Surrogate-model predictions

surrogate HSE06 hybrid DFT predicts that Cu at an interstitial site complexed with a missing Si atom (Cu_i–V_Si) in 3C-SiC [F-43m] has an association energy for neutral pair from neutral constituents (isolated defects minus complex) of 3.85 eV.
surrogate HSE06 hybrid DFT gives Ni at the Ga position complexed with Fe at the Ga position (Ni_Ga–Fe_Ga) in zinc blende GaAs an association energy for E_F at the CBM (isolated defects minus complex) of -0.26 eV.
estimated HSE06 hybrid DFT predicts that Lu at the Si position complexed with Ca at the Si position (Lu_Si–Ca_Si) in quartz (SiO2) [P3221] has an association energy for Ca_Si^{-1} + Lu_Si^{-1} ⇌ (Ca_Si–Lu_Si)^{-2} (isolated defects minus complex) of 0.12 eV.
estimated HSE06 hybrid DFT gives Y at the In position complexed with Mn at the Zn position (Y_In–Mn_Zn) in indium gallium zinc oxide InGaZnO4 [P2/m] (ordered arrangement of the alloy atoms) an association energy for E_F at midgap (isolated defects minus complex) of 0.02 eV.